Output of a DFT surrogate (not calculations):

We ran ML-r2SCAN+U on La9Zn2Ga15Si2O42 (space group Ia-3d) and found that its magnetic moment per atom is 0.000 μ_B/atom.